P63/mmc Mo2GaC(0001) on F-43m TiPtGe(110) by ML-r2SCAN+rVV10 with HSE06 band edges (remark: this method failed a lab check) => Ec − EF at the interface 0.87 eV
Ni₃CuC in I4mm by ML-r2SCAN => plasma frequency ωp 3.60 eV